# A fitted model's guesses for known or invented materials

Q: What does ML-r2SCAN+rVV10 give for Au(111) deposited on Al-terminated Ta2AlC(0001) (211 MAX structure) (remark: this method failed a lab check)?
A: The work of separation is 3.28 J/m².